Estimated by a model fitted to DFT

## monoclinic HfO2 in P21/c, F on O's site next to interstitial Mn
ML-predicted HSE results
pairing energy for neutral pair from neutral constituents (positive if bound): 1.62 eV